Estimates for ideal, clean interfaces

Task: estimate the ML-predicted r²SCAN+rVV10 result for the TiRe(111) (Pm-3m)/Bi2O2Se(101) (I4/mmm) interface (remark: this method failed a lab check: work of separation).
Answer: work of separation W_sep 3.06 J/m²